Machine-learning estimates, not calculations

## film of body-centered cubic Na (111) on monoclinic SrGa4O7 (110)
ML-estimated r2SCAN+rVV10 results
remark: this method failed a lab check: work of separation
work of separation: 1.47 J m-2

## film of α-Tl (0001) on tetragonal TiAl (001)
ML-estimated r2SCAN+rVV10 results
work of separation: 2.32 J m-2